Compound; Method; Interface dipole potential [eV]
Bi₂Al₄O₉ (100) on top of GaAs (110); ML-r²SCAN+rVV10; -1.5
TmNiSb (110) on top of Ca₂Si (001); ML-r²SCAN+rVV10; 1.2
FeRh (110) on top of AlTaO₄ (001); ML-r²SCAN+rVV10; -0.1
P42/mnm MgF2(110) on P-4m2 CdZnTe2(100) [zincblende (110)], fit 3; ML-r²SCAN+rVV10; 0.2
BaZrO₃ (100) on top of CdSnAs₂ (100), fit 3; ML-r²SCAN+rVV10; -1.0
GaS (0001) on top of Y₂Ti₂O₇ (110); ML-r²SCAN+rVV10; -0.1
V₃B₄ (110) on top of SrPtF₆ (112̄0) (R3̄m); ML-r²SCAN+rVV10; -1.4
XeF₄ (102̄) on top of ZnGa₂O₄ (110); ML-r²SCAN+rVV10; 1.0